Machine-learning estimates, not calculations

formula  symmetry  system  theory  remark  result
4H-SiC  -  N_i interstitial beside a Cl interstitial  ML-predicted HSE06  -  binding energy (positive if they attract) (between neutral defects) 3.32 eV
ferroelectric orthorhombic HfO2  -  nearest-neighbor pair of a S_O substitution and a nitrogen atom occupying an oxygen site  ML-predicted HSE06  -  binding energy of the pair in charge state +3 1.97 eV
bixbyite In2O3  Ia-3  nearest-neighbour configuration of the Te_O substitutional defect and a single Ge atom replacing In  estimated HSE06  -  energy gain upon Ge_In(+1) + Te_O(+4) → Ge_In–Te_O(+5) -0.45 eV
β-Ga2O3  -  N on O's site next to interstitial O  ML-HSE06  shallow levels aren't counted  ε(+4/+3) − E_V 0.55 eV
Hf0.5Zr0.5O2 in hafnia's polar orthorhombic form, with Hf and Zr in alternate (001) planes  -  Ga_Hf-P_O complex  ML-estimated HSE06  shallow levels aren't counted  position of the +2/0 level above the VBM 2.94 eV
germanium  -  interstitial F beside N at a Ge site  ML-estimated HSE06  -  binding energy (positive if they attract) (between neutral defects) 1.43 eV
α-quartz SiO2  P3221  complex of a Sc atom occupying a Si site and Sn at a Si site  estimated HSE06  -  binding energy of the pair in charge state -1 -0.12 eV
θ-Al2O3  -  single O vacancy immediately neighbouring a single Fe interstitial  ML-estimated HSE06  shallow levels aren't counted  transition level above valence band (+1/0) 4.49 eV